Properties predicted by machine learning for real and hypothetical materials

We ran ML-r2SCAN+U on Cs4Pu3Si4O17 in P1 and found that its estimated smallest direct band-gap energy E_g,dir is 1.0 eV.
When TlAg3O2 in P2_12_12_1 is calculated with ML-r2SCAN, the estimated smallest direct band-gap energy E_g,dir is 1.2 eV.
When C30H30Cl6Br4 in P-1 is calculated with ML-r2SCAN+rVV10, the estimated smallest direct band-gap energy E_g,dir is 3.8 eV.
We ran ML-r2SCAN+rVV10 on B22P2H31C10SeBr5 in Ibca and found that its estimated smallest direct band-gap energy E_g,dir is 3.6 eV.
We ran ML-r2SCAN+U on KNa2InF6 in P-1 and found that its estimated smallest direct band-gap energy E_g,dir is 6.1 eV.
When RaBiO3 in R-3 is calculated with ML-LAK, the estimated smallest direct band-gap energy E_g,dir is 1.7 eV.
When Zn2BO2(BO3) in Ima2 is calculated with ML-r2SCAN, the estimated smallest direct band-gap energy E_g,dir is 3.6 eV.
When MgCrF4 in P4_2/mcm is calculated with ML-r2SCAN+U+rVV10, the estimated smallest direct band-gap energy E_g,dir is 2.7 eV.
When Fe-microcline (KFeSi3O8) is calculated with ML-r2SCANh, the estimated smallest direct band-gap energy E_g,dir is 4.4 eV.
We ran ML-HSE06 on Na7ScHf2N6 in P-31m and found that its estimated smallest direct band-gap energy E_g,dir is 2.2 eV.
We ran ML-HSE06 on TlV3O6(SeO3)2 in P63 and found that its estimated smallest direct band-gap energy E_g,dir is 3.8 eV.
We ran ML-HSE06 on CdZnO2 in Pna2_1 and found that its estimated smallest direct band-gap energy E_g,dir is 1.6 eV.
We ran ML-HSE06 on CaIn2S4 in Fd-3m and found that its estimated smallest direct band-gap energy E_g,dir is 2.9 eV.
When RbK2GdCr2O8 in P-1 is calculated with ML-r2SCAN+U+rVV10, the estimated smallest direct band-gap energy E_g,dir is 0.7 eV.
When HgZnAl4S8 in F-43m is calculated with ML-r2SCAN, the estimated smallest direct band-gap energy E_g,dir is 2.3 eV.
When BaCuPt2S6 in Cmmm is calculated with ML-r2SCAN+U, the estimated smallest direct band-gap energy E_g,dir is 0.5 eV.
We ran ML-HSE06+D3 on SbSCl2 in Cm and found that its estimated smallest direct band-gap energy E_g,dir is 2.3 eV.
We ran ML-r2SCAN+rVV10 on MgBeTe2 in Cm and found that its estimated smallest direct band-gap energy E_g,dir is 2.6 eV.
When SrSbO2Br in Cmcm is calculated with ML-HSE06, the estimated smallest direct band-gap energy E_g,dir is 4.2 eV.
We ran ML-HSE06 on ZnZrF6 in Fm-3m and found that its estimated smallest direct band-gap energy E_g,dir is 8.5 eV.
When Cu2CoTiSe4 in Pmn2_1 is calculated with ML-HSEsol, the estimated smallest direct band-gap energy E_g,dir is 1.6 eV.
We ran ML-r2SCAN+rVV10 on Sr3TaF11 in P-1 and found that its estimated smallest direct band-gap energy E_g,dir is 5.7 eV.
We ran ML-HSE06 on MgZr3PbSe9 in Pna2_1 and found that its estimated smallest direct band-gap energy E_g,dir is 0.9 eV.
When Na2Ge(SH)6 in R-3 is calculated with ML-HSE06, the estimated smallest direct band-gap energy E_g,dir is 3.5 eV.